Surrogate-model predictions

With ML-r2SCAN with HSE06 band edges, we obtain for the Ta₂C/ZnS(110) interface (remark: this method failed a lab check) an electron barrier of 1.02 eV.
With ML-r2SCAN with HSE06 band edges, we obtain for the VCoSi/ZnO(0001) interface (remark: this method failed a lab check) an electron barrier of -0.66 eV.
With ML-r2SCAN with HSE06 band edges, we obtain for the TiSi₂/diamond(110) interface (remark: this method failed a lab check) an electron barrier of 4.25 eV.
With ML-r2SCAN with HSE06 band edges, we obtain for the CoSi₂/ZnO(101̄0) interface (remark: this method failed a lab check) an electron barrier of -0.15 eV.
Calculations on the LaSn₃/c-BN(001) interface with ML-r2SCAN with HSE06 band edges (remark: this method failed a lab check) yield an electron barrier of 3.72 eV.
Calculations on the NiSb/4H-SiC(0001̄) interface with ML-r2SCAN with HSE06 band edges (remark: this method failed a lab check) yield an electron barrier of 1.52 eV.
With ML-r2SCAN with HSE06 band edges, we obtain for V2AlC on GaN(10-10) (remark: this method failed a lab check) an electron barrier of 0.73 eV.
With ML-r2SCAN with HSE06 band edges, we obtain for the AuGa₂/AlGaN₂(0001) interface (remark: this method failed a lab check) an electron barrier of 1.61 eV.
With ML-r2SCAN with HSE06 band edges, we obtain for the TiB/ZnO(0001) interface (remark: this method failed a lab check) an electron barrier of -0.65 eV.
Calculations on the PtBi₂/Ge(001) interface with ML-r2SCAN with HSE06 band edges (remark: this method failed a lab check) yield an electron barrier of 0.66 eV.
Calculations on the Ti₂Pd₃/c-BN(110) interface with ML-r2SCAN with HSE06 band edges (remark: this method failed a lab check) yield an electron barrier of 3.12 eV.
With ML-r2SCAN with HSE06 band edges, we obtain for the TiZn₂/Si(001) interface, with Mg segregated at the interface (remark: this method failed a lab check) an electron barrier of 0.31 eV.
Calculations on WIr3 on AlAs(001) with ML-r2SCAN with HSE06 band edges (remark: this method failed a lab check) yield an electron barrier of 0.90 eV.
With ML-r2SCAN with HSE06 band edges, we obtain for the Au₃Cu/AlSb(001) interface (remark: this method failed a lab check) an electron barrier of 1.03 eV.
Calculations on the Er₃Si₅/3C-SiC(001) interface with ML-r2SCAN with HSE06 band edges (remark: this method failed a lab check; 4f levels left out) yield an electron barrier of 0.21 eV.
With ML-r2SCAN with HSE06 band edges, we obtain for YIn3 on Si(110) (remark: this method failed a lab check) an electron barrier of 0.48 eV.
Calculations on the ReSi/O-terminated diamond(111) interface with ML-r2SCAN with HSE06 band edges (remark: this method failed a lab check) yield an electron barrier of 2.96 eV.
With ML-r2SCAN with HSE06 band edges, we obtain for the TiGa₃/BeTe(001) interface (remark: this method failed a lab check) an electron barrier of 1.66 eV.
With ML-r2SCAN with HSE06 band edges, we obtain for the ScAs/Cd₂SeTe(001) interface (remark: this method failed a lab check) an electron barrier of 0.07 eV.
Calculations on the Hf₂Ga₃/4H-SiC(0001̄) interface with ML-r2SCAN with HSE06 band edges (remark: this method failed a lab check) yield an electron barrier of 1.34 eV.
Calculations on Zr2Pd on H-terminated diamond(110) with ML-r2SCAN with HSE06 band edges (remark: this method failed a lab check) yield an electron barrier of 4.69 eV.
Calculations on the WB₂/GaP(110) interface with ML-r2SCAN with HSE06 band edges (remark: this method failed a lab check) yield an electron barrier of 1.06 eV.
Calculations on the Ni₃Sn₄/3C-SiC(001) interface with ML-r2SCAN with HSE06 band edges (remark: this method failed a lab check) yield an electron barrier of 0.69 eV.
With ML-r2SCAN with HSE06 band edges, we obtain for the Ti₂Ga/InP(110) interface (remark: this method failed a lab check) an electron barrier of 0.26 eV.
With ML-r2SCAN with HSE06 band edges, we obtain for the Sc₅Sn₃/BAs(001) interface (remark: this method failed a lab check) an electron barrier of 0.97 eV.
Calculations on the HfPt₃/3C-SiC(110) interface with ML-r2SCAN with HSE06 band edges (remark: this method failed a lab check) yield an electron barrier of 0.63 eV.
With ML-r2SCAN with HSE06 band edges, we obtain for the Pd₅In₃/CdS(0001) interface (remark: this method failed a lab check) an electron barrier of 0.35 eV.
With ML-r2SCAN with HSE06 band edges, we obtain for RhIn on β-Ga2O3(001) (remark: this method failed a lab check) an electron barrier of 0.95 eV.
Calculations on LaSn3 on InGaAs2(001) with ML-r2SCAN with HSE06 band edges (remark: this method failed a lab check) yield an electron barrier of -0.36 eV.
Calculations on the Pt₃Pb/InAlP₂(001) interface with ML-r2SCAN with HSE06 band edges (remark: this method failed a lab check) yield an electron barrier of 1.20 eV.
Calculations on the HfZn₂/CdS(0001) interface with ML-r2SCAN with HSE06 band edges (remark: this method failed a lab check) yield an electron barrier of -0.28 eV.
Calculations on the Nb₃Os/Si(001) interface, with Sb segregated at the interface with ML-r2SCAN with HSE06 band edges (remark: this method failed a lab check) yield an electron barrier of 0.33 eV.